crystal; space group; functional; remark; result
YCoSi5 (110); P4/mmm, No. 123; ML-r2SCAN meta-GGA; -; tensile surface stress averaged over directions 2.12 N/m
LiY2Mn2AgSe3S3; Cmcm; ML-r2SCAN meta-GGA; -; distance to the next conduction band 0.02 eV
Co3CrV2; P4/mmm, No. 123; ML-r2SCAN meta-GGA; -; Curie Weiss temperature 438 K
AgInSeTe; I2_12_12_1, No. 24; ML-r2SCAN + spin-orbit coupling; -; valence spin splitting coefficient α 0.2411 eV Å
FrFeHf3O8; Cm, No. 8; ML-r2SCAN+U; -; density 8.13 g/cm³
NaTlRuBr6; P312; ML-r2SCAN+rVV10 shifted to the HSE06 gap; -; direct absorption at 589 nm 16.0 per μm
Yb3GaTa2O9; P-3m1, No. 164; ML-r2SCAN meta-GGA; probably metallic, and in good metals electrons carry most of the heat; minimum lattice thermal conductivity 1.13 W/(m K)
NbCuCo; P6_3/mmc, No. 194; ML-r2SCAN+rVV10; -; net moment 0.000 μB per atom